Approximate values from a learned model for real and hypothetical materials.

[ML-HSE06] amorphous S-Ge-Se-Si-Sb (25 at.% Ge, 12 at.% Se, 9 at.% Si and 5 at.% Sb, balance S) (remark: a learned potential made the glass): estimated E_gap (excl. tail states) = 2.62 eV
[ML-r2SCAN+U] hexagonal molybdenum(VI) oxide (P63/m, #176), (11-21) surface plane: surface energy γ = 0.30 J/m2
[ML-r2SCAN+rVV10] amorphous Al-N-C (32 at.% N and 23 at.% C, balance Al, 2.555 g/cm3) (remark: a learned potential made the glass): E-modulus = 253 GPa
[ML-r2SCAN] triclinic Sr2Tm3Sn4Ir3Rh2 (P1, #1): bulk resistivity at room temperature = 69 μΩ·cm